trigonal Ho₄Ga₃Fe₃O₁₅ (space group #162), at 300 K by ML-r2SCAN meta-GGA -> lattice thermal conductivity without isotope scattering 4.6 W/(m K)